# A fitted model's guesses for materials that may not exist (not simulated directly)

| crystal | space group | system | method | remark | result |
|---|---|---|---|---|---|
| InxGa1−xAs (x = 0.6875)/In0.6875Al0.25Ga0.0625As0.9375P0.0625 interface on a (001) In0.875Ga0.125As substrate | - | - | ML-HSE06 + SOC | this method failed a lab check | VBO (In0.6875Ga0.3125As relative to In0.6875Al0.25Ga0.0625As0.9375P0.0625) 0.14 eV |
| monoclinic Cu2Al2Te3S | C2 | Pd_{S}, in the growth regime where the defect forms most readily | ML-r2SCAN+rVV10 with HSE06 band edges | further charges may be stable | midgap formation energy 1.59 eV |
| rhombohedral BaTiO3(11-20) on top of MoSe2(0001) | - | - | ML-r2SCAN+rVV10 | this method failed a lab check | work of separation W_sep 0.34 J/m2 |
| orthorhombic Al4As3 | Pnma | - | ML-r2SCAN, quasi-harmonic to first order | - | average linear CTE at 300 K (r2SCAN) 9.5 ×10⁻⁶ K⁻¹ |
| rhombohedral Zr3Cu4(4-3-11) surface | R-3 | - | ML-PBEsol | - | E_surf 1.92 J/m2 |
| V2CoPt8 | C2/m | - | ML-r2SCAN | - | intraband plasma frequency 2.84 eV |
| trigonal HfTiGaC | P-3m1 | - | ML-r2SCAN | - | compression modulus 149 GPa |
| CuNb4S8 | P63/mmc | S migration by the vacancy mechanism, path: the easiest | ML-r2SCAN on a learned potential's paths | - | migration energy 1.38 eV |
| tetragonal Zr21S8(001) surface | I4/m | - | ML-r2SCAN | - | E_vac − E_F 3.44 eV |
| orthorhombic Y3ScO6 | Cmc2_1 | Bi_{Y}, in the growth regime where the defect forms most readily | ML-r2SCAN with HSE06 band edges | further charges may be stable | midgap formation energy 0.79 eV |
| rhombohedral Bi4Te2S | R-3m | Bi–S antisite pair, charge: 0 | ML-r2SCAN+rVV10 | - | swap energy ΔE_swap for two nearby atoms 0.04 eV |
| tetragonal HgP2 | P4_32_12 | O_{P}, in the growth regime where the defect forms most readily | ML-r2SCAN with HSE06 band edges | further charges may be stable | midgap formation energy 1.97 eV |
| single-layer BiOI/Fe(100) interface | - | - | ML-r2SCAN+rVV10 | - | unrelaxed W_sep 0.74 J/m2 |
| NiIn3O6 | R3 | at 300 K | ML-r2SCAN+U | - | κ_lat without phonon-isotope scattering 8.2 W/m-K |
| 4H-SiC(0001)–Zn interface | - | - | ML-r2SCAN with HSE06 band edges | this method failed a lab check | n-SBH 1.43 eV |
| NaLi3Sr2S4 | P3m1 | - | ML-r2SCAN | - | Tr(κ_L)/3 of the isotopically pure material at 300 K (BTE, r2SCAN functional) 3.5 W/m-K |